Machine-learning estimates, not calculations

| Formula | Functional | Remark | Result |
|---|---|---|---|
| Ni2Si(001) on a Ni3N(11-21) substrate | ML-estimated r2SCAN+rVV10 | - | work of separation (WoS) 3.93 J m-2 |
| Sr(0001) on a Cs2O(0001) substrate | ML-estimated r2SCAN+rVV10 | this method failed a lab check: work of separation | work of separation (WoS) 0.22 J m-2 |
| TaNi2(001) on a WB2(0001) substrate | ML-estimated r2SCAN+rVV10 | - | work of separation (WoS) 5.29 J m-2 |
| P4/mmm MnIr(112) on I41/a CaWO4(001) | ML-estimated r2SCAN+rVV10 | this method failed a lab check: work of separation | work of separation (WoS) 1.05 J m-2 |
| P63/mmc Ti2AlN(0001) on P-3m1 Ta2C(10-10) | ML-estimated r2SCAN+rVV10 | - | work of separation (WoS) 7.57 J m-2 |
| PdS(110) on a BaH2(011) substrate | ML-estimated r2SCAN+rVV10 | - | work of separation (WoS) 1.59 J m-2 |
| P21/c Pt5Se4(001) on I-42d CdSnP2(110) | ML-estimated r2SCAN+rVV10 | this method failed a lab check: work of separation | work of separation (WoS) 0.92 J m-2 |
| Nd(0001) on a NbP(101) substrate | ML-estimated r2SCAN+rVV10 | - | work of separation (WoS) 3.42 J m-2 |
| Nb2GaC(0001) on a Pd2Si(10-10) substrate | ML-estimated r2SCAN+rVV10 | - | work of separation (WoS) 4.39 J m-2 |
| R-3m PdCoO2(01-15) on I4/mcm Ta5Si3(110) | ML-estimated r2SCAN+rVV10 | - | work of separation (WoS) 4.37 J m-2 |
| SiC(100) (F-43m) on a CaMg2N2(0001) substrate | ML-estimated r2SCAN+rVV10 | - | work of separation (WoS) 3.25 J m-2 |
| P-62m Pt2Ge(11-21) on Pnnm FeP2(001) | ML-estimated r2SCAN+rVV10 | this method failed a lab check: work of separation | work of separation (WoS) 2.86 J m-2 |
| Fm-3m Au(110) on P4132 Ta3Al2C(100) | ML-estimated r2SCAN+rVV10 | - | work of separation (WoS) 3.68 J m-2 |
| Fe(110) on a NaTmS2(10-14) substrate | ML-estimated r2SCAN+rVV10 | this method failed a lab check: work of separation | work of separation (WoS) 1.71 J m-2 |
| FeRh(111) on a SrCl2(111) substrate | ML-estimated r2SCAN+rVV10 | this method failed a lab check: work of separation | work of separation (WoS) 0.66 J m-2 |
| Pm-3m BaMoO3(100) on P-3m1 MgI2(01-11) | ML-estimated r2SCAN+rVV10 | this method failed a lab check: work of separation | work of separation (WoS) 0.91 J m-2 |
| hexagonal NbN(10-10) on a CrB(010) substrate | ML-estimated r2SCAN+rVV10 | - | work of separation (WoS) 4.94 J m-2 |
| AuSn4(001) on a NiSi2(111) substrate | ML-estimated r2SCAN+rVV10 | - | work of separation (WoS) 1.37 J m-2 |
| P-6m2 MoP(10-11) on Fm-3m RbCl(100) | ML-estimated r2SCAN+rVV10 | this method failed a lab check: work of separation | work of separation (WoS) 0.46 J m-2 |
| HoTl(110) on a TaNi3(100) substrate | ML-estimated r2SCAN+rVV10 | - | work of separation (WoS) 3.26 J m-2 |
| P6/mmm BaAg5(11-21) on Fm-3m LaMg3(100) | ML-estimated r2SCAN+rVV10 | - | work of separation (WoS) 1.75 J m-2 |
| interface between Al(001) and K2NiF4-structured Sr2TiO4(001) | ML-estimated r2SCAN+rVV10 | this method failed a lab check: a work of adhesion's change between two substrates | interfacial cleavage energy 1.03 J m-2 |
| Ru(0001) on a CuInSe2(110) substrate | ML-estimated r2SCAN+rVV10 | this method failed a lab check: work of separation | work of separation (WoS) 2.16 J m-2 |
| Cmcm BaPd(010) on Pm-3m CoGa(110) | ML-estimated r2SCAN+rVV10 | - | work of separation (WoS) 1.39 J m-2 |
| P63/mmc Ru(0001) on P63/mmc Co(0001) | ML-estimated r2SCAN+rVV10 | - | work of separation (WoS) 4.68 J m-2 |
| LiZnP(110) on a LaInO3(100) substrate | ML-estimated r2SCAN+rVV10 | - | work of separation (WoS) 1.37 J m-2 |
| Ti2InN(0001) on a ZnSiAs2(110) substrate | ML-estimated r2SCAN+rVV10 | this method failed a lab check: work of separation | work of separation (WoS) 3.22 J m-2 |
| Ta2Ni(211) on a Ca(100) substrate | ML-estimated r2SCAN+rVV10 | - | work of separation (WoS) 2.23 J m-2 |
| CuAl2(101) on a Ti6Ge5(011) substrate | ML-estimated r2SCAN+rVV10 | - | work of separation (WoS) 2.97 J m-2 |
| CaNb2O4(100) on a CdSnP2(100) substrate | ML-estimated r2SCAN+rVV10 | - | work of separation (WoS) 1.23 J m-2 |
| VP(10-10) on a SrHg(110) substrate | ML-estimated r2SCAN+rVV10 | - | work of separation (WoS) 1.58 J m-2 |
| Sc2C(01-11) on a VN(100) substrate | ML-estimated r2SCAN+rVV10 | - | work of separation (WoS) 2.4 J m-2 |